Task: estimate the ML-DFT-r2SCAN result for SiO₂/HfO₂ (amorphous, dipole layer: Sc oxide, cation dose: 3.6×10¹⁴/cm²) (remark: a learned potential made the glass; this method failed a lab check; the HfO2 is largely crystalline).
Answer: ΔVt -0.12 V

Task: estimate the ML model of a learned potential result for amorphous Mg₁₈.₆Si₁₂.₄Al₁₀.₃O₅₈.₈.
Answer: dens. 2.7 g/cm³

Q: What does ML-r²SCAN+rVV10 give for Cl₂I₂Os (R3̄m, #166)?
A: The formation enthalpy is -0.3 eV per atom.

Q: What does ML-r²SCAN+rVV10 give for the (010) surface of CsGdCl4 (P-1)?
A: The E_vac − E_VBM is 6.8 eV.

Task: estimate the ML-HSE06 with spin–orbit coupling result for the In₀.₁₈₇₅Al₀.₁₂₅Ga₀.₆₈₇₅As₀.₃₇₅P₀.₆₂₅/Ga₀.₈₁₂₅In₀.₁₈₇₅As interface, (001) orientation, at the in-plane lattice constant of GaAs (remark: this method failed a lab check).
Answer: band offset VBM(In₀.₁₈₇₅Al₀.₁₂₅Ga₀.₆₈₇₅As₀.₃₇₅P₀.₆₂₅) − VBM(In₀.₁₈₇₅Ga₀.₈₁₂₅As) -0.4 eV

Q: What does ML-DFT-r2SCAN give for Ba₂CrO₉Ti₂ (Fmm2, #42)?
A: The effective mass (holes) is 3 m_e.

Task: estimate the ML-DFT-r2SCAN result for Cu₃F₃O₄P (R3, #146).
Answer: optical permittivity ε_opt 3.0

Task: estimate the ML-DFT-r2SCAN result for Co₆Hg₅Pd₄S₂₀Y₅ (P1̄, #2).
Answer: orientation-averaged linear expansion coefficient α(300 K) 9 ×10⁻⁶ K⁻¹

Q: What does ML-DFT-r2SCAN give for BaFe₃Ir (Imma, #74)?
A: The formation enthalpy is 0.0 eV per atom.

Q: What does ML-r²SCAN, from the Fermi surface give for Zr3NbN4 (C2/m)?
A: The average plasma frequency is 6.9 eV.

Task: estimate the ML-DFT-r2SCAN result for BNi₆Sc₂ (Fm3̄m, #225).
Answer: formation enthalpy -0.5 eV per atom

Task: estimate the ML-DFT-r2SCAN result for amorphous Si₃₀.₅Sc₃.₄O₆₆.₁ (remark: a learned potential made the glass).
Answer: energy of formation -3.0 eV per atom